# Neural-network predictions (not calculations)

## YRh/AlGaN2(000-1) metal-semiconductor junction
ML-r2SCAN results
interfacial energy per unit area (γ_int): 0.99 J/m^2

## indium arsenide/Al0.9375Ga0.0625As0.3125Sb0.6875, pseudomorphic on In0.5Al0.5As(001)
ML-HSE06 with spin–orbit coupling results
remark: this method failed a lab check
VBO (InAs − Al0.9375Ga0.0625As0.3125Sb0.6875): -0.08 eV

## Hf solute in Au at 750 K
ML-r2SCAN results
Gibbs free energy of grain boundary segregation: -0.16 eV

## rhombohedral VMoO3 (space group R3c)
ML-r²SCAN+U results
remark: without LO-TO splitting
highest optical phonon frequency at Γ: 656 cm⁻¹

## monoclinic V2Bi2PdO9 (space group P21)
ML-r2SCAN results
static k value: 30.1

## monoclinic KBa5SiAsO2 (space group P21)
ML-r2SCAN results
mean linear CTE at room temperature: 16.2 ppm/°C

## orthorhombic TiPaP (space group Pnma), neutral point defect V_Ti, titanium-rich environment
ML-r2SCAN results
defect formation enthalpy ΔH_f: 2.19 eV

## hexagonal SrMgSi (space group P63/mmc), (0001) surface
ML-r²SCAN+rVV10 results
electron work function: 1.73 eV

## Cu3Au(111) contact to monolayer bismuth oxychloride
ML-r²SCAN+rVV10 with HSE06 band edges results
remark: this method failed a lab check
electron injection barrier: -0.17 eV

## As7Sb22Se62S9 glass (at.%)
ML-r²SCAN with HSE06's shift results
remark: a learned potential made the glass; this method failed a lab check
estimated optical band gap E_g from the Tauc plot: 1.30 eV

## Ni(001) on SrF2(111) (fluorite structure)
ML-r²SCAN+rVV10 with HSE06 band edges results
electron injection barrier: 3.34 eV

## tetragonal PdGa2Te4 (space group I4/m), (101) surface
ML-r2SCAN results
valence band maximum below the vacuum level: 5.40 eV

## rhombohedral Sc4Ir2Al (space group R-3m), (10-11) surface
an ML model of the study of adsorption in HSE06 (starting from r²SCAN's structures) results
S adsorption energy (HSE06): -3.08 eV

## tetragonal MgNi7As2 (space group I4/mmm), (110) surface
an ML model of the study of adsorption in HSE06 (starting from r²SCAN's structures) results
HSE06 adsorption energy of CO: -2.28 eV

## Sr(SCP)2 (space group C2/c), P vacancy
ML-r²SCAN with HSE06 band edges results
remark: further charges may be stable
transition level ε(+/0) measured from the VBM: 1.45 eV

## CoInTiS3 (space group P21/m)
ML-r2SCAN results
m_e*: 1.83 mₑ

## Pm-3m SrTiO3(100) on P21/m HfSe3(001), fit 2
ML-r²SCAN+rVV10 results
remark: this method failed a lab check
W_sep: 0.41 J/m^2

## ZrNiPtIn (space group F-43m), (311) surface
ML-PBEsol results
surface energy per unit area: 1.75 J/m^2

## triclinic Li3MnSn2Cl9 (space group P1)
ML-r²SCAN+U+rVV10 results
m_e*: 1.93 mₑ

## tetragonal Sc2MoO6 (space group P42/mnm), (110) surface
ML-RPBE results
RPBE-calculated hydrogen adsorption energy ΔE_H*: -0.41 eV

## Ni4B3 on In2AsP(001)
ML-r2SCAN results
interfacial energy per unit area (γ_int): 1.15 J/m^2

## monoclinic Au8IrZn2 (space group C2/m)
ML-r2SCAN results
shear modulus G: 26.1 GPa

## vanadium(100) contact to monolayer palladium diselenide
ML-r²SCAN+rVV10 results
unrelaxed work of adhesion: 6.50 J/m^2

## monoclinic La2FeAlO6 (space group P21/c)
ML-r²SCAN+U and HSE06 results
electronic dielectric constant: 4.66